Estimated by a model fitted to DFT

surrogate r2SCAN+rVV10 gives P63/mmc Tl(0001) on Pm-3m NbIr3(111) a work of separation W_sep of 2.32 J m-2.
surrogate r2SCAN+rVV10 predicts that ZrB2(0001) covered by LaRu2(111) has a work of separation W_sep of 4.76 J m-2.
surrogate r2SCAN+rVV10 predicts that V(100) covered by Mo5Ge3(100) has a work of separation W_sep of 3.7 J m-2.
surrogate r2SCAN+rVV10 gives TbZn(100) covered by TaSb2(001) a work of separation W_sep of 3.13 J m-2.
surrogate r2SCAN+rVV10 gives I41/amd YSi2(103) on Pmmn Ag3Sn(001) a work of separation W_sep of 1.33 J m-2.
surrogate r2SCAN+rVV10 gives Pm-3m SrMg(111) on R-3m B6As(0001) (remark: this method failed a lab check: work of separation) a work of separation W_sep of 2.57 J m-2.
surrogate r2SCAN+rVV10 gives Pt(111)/La2SiO5(−101) (X1 oxyorthosilicate structure) (remark: this method failed a lab check: a work of adhesion's change between two substrates) a work of separation W_sep of 1.17 J m-2.
surrogate r2SCAN+rVV10 gives BaMg2Sb2(10-11) covered by SrCaGe(100) a work of separation W_sep of 0.91 J m-2.
surrogate r2SCAN+rVV10 predicts that SrTiO3(110) covered by CaI2(0001) has a work of separation W_sep of 0.27 J m-2.
surrogate r2SCAN+rVV10 gives Cu(001) on Ga2O3(0001) (corundum structure) (remark: this method failed a lab check: a work of adhesion's change between two substrates) a work of separation W_sep of 1.43 J m-2.
surrogate r2SCAN+rVV10 predicts that Nb2Se3(10-1) covered by ScAl3(110) has a work of separation W_sep of 1.37 J m-2.
surrogate r2SCAN+rVV10 gives CuInTe2(001) covered by Mg2Ge(110) a work of separation W_sep of 1.12 J m-2.
surrogate r2SCAN+rVV10 predicts that LaScO3(100) covered by TaN(10-10) (P-62m) (remark: this method failed a lab check: work of separation) has a work of separation W_sep of 2.26 J m-2.
surrogate r2SCAN+rVV10 gives Y2SiO5(10-1) covered by CaBr2(100) a work of separation W_sep of 0.79 J m-2.
surrogate r2SCAN+rVV10 gives MgSe(100) covered by SrO(100) a work of separation W_sep of 0.47 J m-2.
surrogate r2SCAN+rVV10 predicts that Sc2Si2O7(010) covered by In(001) (remark: this method failed a lab check: work of separation) has a work of separation W_sep of 0.69 J m-2.
surrogate r2SCAN+rVV10 gives Mo5Si3(110) covered by Ag(100) a work of separation W_sep of 2.55 J m-2.
surrogate r2SCAN+rVV10 gives Mo(110)/MoSi-terminated Mo3Si(001) (A15 structure) (remark: this method has passed no lab check, and failed one on pairs that react) a work of separation W_sep of 4.85 J m-2.
surrogate r2SCAN+rVV10 predicts that Tc(10-11) covered by LaZn5(10-10) has a work of separation W_sep of 3.56 J m-2.
surrogate r2SCAN+rVV10 gives P4/nmm Ba2OTe(001) on Pnnm OsP2(010) a work of separation W_sep of 0.53 J m-2.
surrogate r2SCAN+rVV10 predicts that FeP2(101) covered by PdSe2(001) has a work of separation W_sep of 1.24 J m-2.
surrogate r2SCAN+rVV10 gives RbCl(100) covered by TiSi2(010) (Cmcm) (remark: this method failed a lab check: work of separation) a work of separation W_sep of 0.31 J m-2.
surrogate r2SCAN+rVV10 gives KHoS2(10-11) covered by CuAlS2(110) a work of separation W_sep of 0.48 J m-2.
surrogate r2SCAN+rVV10 gives CdTe(110) covered by Be(0001) (remark: this method failed a lab check: work of separation) a work of separation W_sep of 0.61 J m-2.